Machine-learning estimates, not calculations

We ran ML-estimated r²SCAN+rVV10 on the F-43m GaAs(100)/P4/nmm SrHCl(001) interface and found that its work of separation W_sep is 0.51 J/m2. When the F-43m TiNiSn(110)/P3₂21 SiO₂(01-11) interface is calculated with ML-estimated r²SCAN+rVV10, the work of separation W_sep is 2.02 J/m2. When the C2/m CuAl(10-1)/Pnma Sr₂Ge(010) interface is calculated with ML-estimated r²SCAN+rVV10 (remark: this method failed a lab check: work of separation), the work of separation W_sep is 1.84 J/m2. When the Fm-3m Au(100)/Aem2 Bi₂TeO₅(100) interface is calculated with ML-estimated r²SCAN+rVV10 (remark: this method failed a lab check: work of separation), the work of separation W_sep is 0.64 J/m2. We ran ML-estimated r²SCAN+rVV10 on the Im-3m Ir₃Ge₇(110)/I4/mmm In(101) interface and found that its work of separation W_sep is 1.73 J/m2. When Fm-3m LaTe(100) on I4/mmm Pt2Si(100) is calculated with ML-estimated r²SCAN+rVV10, the work of separation W_sep is 2.11 J/m2. We ran ML-estimated r²SCAN+rVV10 on the Fm-3m TiN(100)/Pm-3m SrTl(100) interface and found that its work of separation W_sep is 1 J/m2. When Fm-3m Au(100) on I4/m Ti4O5(101) is calculated with ML-estimated r²SCAN+rVV10, the work of separation W_sep is 3.11 J/m2. We ran ML-estimated r²SCAN+rVV10 on the P6₃/mmc Hf(10-10)/Imm2 SrSi₆N₈(100) interface (remark: this method failed a lab check: work of separation) and found that its work of separation W_sep is 4.34 J/m2. When the Fm-3m Pt(100)/Pm-3m LaAlO₃(100) interface is calculated with ML-estimated r²SCAN+rVV10 (remark: this method failed a lab check: work of separation), the work of separation W_sep is 1.87 J/m2. We ran ML-estimated r²SCAN+rVV10 on Pm-3m HfIr3(111) on R-3m Ba3V2O8(0001) (remark: this method failed a lab check: work of separation) and found that its work of separation W_sep is 1.06 J/m2. When I4/mmm TiAl3(001) on Im-3m Fe(100) is calculated with ML-estimated r²SCAN+rVV10, the work of separation W_sep is 4.31 J/m2.